tetragonal RbK2AsO4 (I-42m) / ML-r2SCAN meta-GGA / high-frequency dielectric constant ε∞ (r2SCAN): 2.50
rhombohedral NiPt(BO3)2 (R-3) / ML-r2SCAN+U / high-frequency dielectric constant ε∞: 4.95
hexagonal chromic anhydride (CrO3) (P6_3/m) / ML-r2SCAN meta-GGA / high-frequency dielectric constant ε∞: 3.59
orthorhombic Be2ZnSe3 (Cmc2_1) / ML-r2SCANh / high-frequency dielectric constant ε∞: 5.63